Properties predicted by machine learning for materials that may not exist:

Calculations on the GaAs0.5P0.5/Al0.375Ga0.625P0.6875Sb0.3125 heterojunction, strained to In0.375Al0.625As (001) with ML-HSE06 + spin-orbit coupling (remark: this method failed a lab check) yield a conduction band discontinuity ΔEc (positive if higher in the second layer) of 0.07 eV.
With ML-HSE06 + spin-orbit coupling, we obtain for ZnO/Mg0.25Cd0.125Zn0.625O on Mg0.125Zn0.875O(10−10) (remark: this method failed a lab check) a conduction band discontinuity ΔEc (positive if higher in the second layer) of 0.00 eV.
With ML-HSE06 + spin-orbit coupling, we obtain for the GaAs0.5P0.5/In0.1875Al0.3125Ga0.5As0.875Sb0.125 heterojunction, strained to In0.625Al0.375As (001) (remark: this method failed a lab check) a conduction band discontinuity ΔEc (positive if higher in the second layer) of 0.02 eV.
With ML-HSE06 + spin-orbit coupling, we obtain for the Al0.1875Ga0.8125As/In0.375Ga0.625As heterojunction, strained to GaAs (001) (remark: this method failed a lab check) a conduction band discontinuity ΔEc (positive if higher in the second layer) of -0.46 eV.
Calculations on In0.4375Al0.375Ga0.1875As/In0.25Ga0.75As0.875Sb0.125 on InP(001) with ML-HSE06 + spin-orbit coupling (remark: this method failed a lab check) yield a conduction band discontinuity ΔEc (positive if higher in the second layer) of -0.30 eV.
Calculations on the In0.25Ga0.75As0.0625Sb0.9375/In0.3125Ga0.6875As0.3125Sb0.6875 heterojunction, strained to InAs (110) with ML-HSE06 + spin-orbit coupling (remark: this method failed a lab check) yield a conduction band discontinuity ΔEc (positive if higher in the second layer) of -0.29 eV.
Calculations on Si0.71875Ge0.25Sn0.03125/Ge0.9375Sn0.0625 on Si(001) with ML-HSE06 + spin-orbit coupling (remark: this method failed a lab check) yield a conduction band discontinuity ΔEc (positive if higher in the second layer) of 0.26 eV.
Calculations on the Al0.625Ga0.375P/Al0.9375Ga0.0625As0.3125P0.6875 heterojunction, strained to GaAs0.5625P0.4375 (001) with ML-HSE06 + spin-orbit coupling (remark: this method failed a lab check) yield a conduction band discontinuity ΔEc (positive if higher in the second layer) of -0.04 eV.
With ML-HSE06 + spin-orbit coupling, we obtain for the MgS0.125Se0.875/Hg0.25Mg0.75Se heterojunction, strained to Hg0.25Mg0.75Se (001) (remark: this method failed a lab check) a conduction band discontinuity ΔEc (positive if higher in the second layer) of -0.89 eV.
With ML-HSE06 + spin-orbit coupling, we obtain for the GaAs0.375P0.625/In0.75Ga0.25As0.125P0.875 heterojunction, strained to GaAs (001) (remark: this method failed a lab check) a conduction band discontinuity ΔEc (positive if higher in the second layer) of -0.33 eV.
Calculations on the In0.3125Ga0.6875As/In0.75Al0.25As0.75Sb0.25 heterojunction, strained to GaSb (001) with ML-HSE06 + spin-orbit coupling (remark: this method failed a lab check) yield a conduction band discontinuity ΔEc (positive if higher in the second layer) of 0.31 eV.
Calculations on the In0.75Al0.25As/aluminum arsenide heterojunction, strained to GaSb (001) with ML-HSE06 + spin-orbit coupling (remark: this method failed a lab check) yield a conduction band discontinuity ΔEc (positive if higher in the second layer) of 0.48 eV.